ML-r2SCAN+U predicts that PtPdTeO₆ (P312, no. 149) has an estimated E_g (direct) of 1.2 eV.